Surrogate-model predictions

formula	space group	system	method	result
CdTe	-	Ag_Cd–Ti_Cd pair	ML-estimated HSE06 hybrid DFT	binding energy (positive if they attract) (Fermi level at mid-gap) 0.57 eV
cubic AsB	-	Ga_B–Ga_B pair	ML-HSE06 hybrid DFT	binding energy (positive if they attract) (Ga_B(0) + Ga_B(0) → Ga_B–Ga_B(0)) -0.14 eV
Ge	Fd-3m	Hf migration by the interstitial mechanism, diamond-cubic, charge +2	estimated HSE06 hybrid DFT	migration barrier 1.58 eV
polar orthorhombic HfO₂	#29	vacancy-assisted diffusion of substitutional barium on hafnium sites, -6 charge state	estimated HSE06 hybrid DFT	migration barrier 3 eV